README: all listed values are machine-learned estimates of what the stated method would give and should not be cited as calculations or measurements. Some random noise has been added.

As for diamond cubic silicon (#227) containing Hf at an interstitial site attached to a vacancy with two In on neighbouring lattice sites, the capture energy (drop in energy on adding one neutral interstitial to the neutral cluster) with ML-estimated HSE comes out at 2.2 eV.
With exchange and correlation described by ML-estimated r²SCAN, the relaxed adhesion energy (work per area to split the interface, minimized over which surface keeps the impurity) for lithium niobate-structured LiNbO3(11-20) covered first with B at 1/4 monolayer coverage and then with Cd(0001) (remark: not checked against measurements) is 0.3 J/m2.
The ML-estimated HSE result for the binding energy of the complex for neutral pair from neutral constituents (isolated defects minus complex) of O-site P next to Hf-site vanadium in HfO2 (Pca21) is 4.8 eV.
If you need the relaxed work of separation (impurity left on the energetically preferred surface) for an interface holding an amount of B equivalent to 0.43 ML between Ag(111) and C-terminated tungsten carbide-structured WC(0001) (remark: not checked against measurements), ML-estimated r²SCAN gives about 1.3 J/m2.
The ML-estimated r²SCAN data give the interfacial work of separation (both surfaces relaxed, impurity retained by the one that binds it more strongly) for the Ir(001)/rock salt-structured NaF(001) stack with 2.1e14 atoms/cm² of O between the layers (remark: not checked against measurements) as 0.19 J/m2.
For interstitial C next to interstitial Co in alpha-quartz GeO2 (P3121), the binding energy (positive if they attract) (between neutral defects) at the ML-estimated HSE level of theory is about 4.1 eV.
The short answer is that the ML-estimated r²SCAN best-site segregation energy (interface minus semiconductor interior) for FeB4 (relaxed from COD 1512396) on Si(110) with Se on the Si sublattice at the interface (remark: an idealized interface) is -1.9 eV.
In ML-estimated r2SCAN+rVV10, the work of separation associated with the Y(0001)/rock salt-structured MgO(001) interface with 5.1e14 F atoms per square centimetre (remark: this method failed a lab check: a work of adhesion's change between two substrates) is 0.62 J/m2.
Within the ML-estimated r²SCAN approximation, the segregation energy (final minus initial energy as the dopant leaves the semiconductor interior for the best interface site) for the O interstitial at an interface site in the PdSi/Si(110) stack (remark: an idealized interface) takes the value -0.58 eV.
In ML-estimated HSE, the association energy (neutral defects, > 0 is attractive) associated with an arsenic–calcium defect pair (As_{Si}–Ca_{Si}) in Si-I is 1.8 eV.
The ML-estimated r2SCAN+rVV10 data give the relaxed interfacial work of separation for RuAl(110) on fluorite-structured CaF2(110) with a sheet density of 3.6e14 S atoms per cm² between them (remark: this method failed a lab check: a work of adhesion's change between two substrates) as 0.5 J/m2.
We report the ML-estimated r2SCAN+rVV10 interfacial work of separation (both surfaces relaxed, impurity retained by the one that binds it more strongly) for the Pd(111)/ZrO2(110) (polar orthorhombic hafnia type) stack with 8.1 atoms of Zr per square nanometre between the layers (remark: this method failed a lab check: a work of adhesion's change between two substrates) as 1.89 J/m2.
For the binding energy (positive if they attract) (between neutral defects) of Bi on O's site next to interstitial N in rutile TiO2 (P42/mnm), ML-estimated HSE yields 1.9 eV.
Within ML-estimated HSE, the binding energy (positive if they attract) (between neutral defects) for a defect pair of silicon at the nitrogen position and lithium at the boron position in zinc-blende boron nitride comes to 4.7 eV.
The value we adopt for the ML-estimated r²SCAN relaxed separation work (lower of the values for leaving the impurity on the film or on the substrate) of Pt(111) on lithium metasilicate-structured Li2SiO3(100) with 0.67 ML of S between them (remark: not checked against measurements) is about 0.2 J/m2.
ML-estimated HSE E_bind for neutral defects (energy released on pairing) for the Nb-Nb pair (Nb_i–Nb_Ge) in diamond-cubic germanium (Fd-3m, no. 227): 1.9 eV.
